Neural-network predictions:

ML-r2SCAN predicts that ordered MgTiAs1.5P0.5 (space group C2) has an α_V/3 at 300 K of 5.9 ppm/°C.
ML-r²SCAN with hybrid band edges gives the a-DyLaO3/In2AsP heterojunction (remark: a learned potential made the glass; this method failed a lab check; 4f levels left out) an electron tunneling barrier of 2.78 eV.
ML-r2SCAN predicts that a neutral Ge vacancy in BaFe2Ge2 (space group I4/mmm) (Ge-rich) has a ΔE_f of 2.24 eV.
ML-r²SCAN+U and HSE06 predicts that NiO6Sc2Sn (space group P2_1/c) has a static relative permittivity of 20.6.